Estimates, from a fitted model

Columns: ML-estimated heat of formation [eV per atom]; ML-estimated melting point [K]
Cu6Rh4Pb -0.04 1293
Li2SrO2 -2.45 1795
LuRhS3 (No. 62) -1.36 1603
PRh -0.71 1508
Pr7Mo2Br3O15 -3.13 1909
HgBr2Cl -0.54 393
SmSBr -2.32 1451
AuPb (P21/c) -0.11 712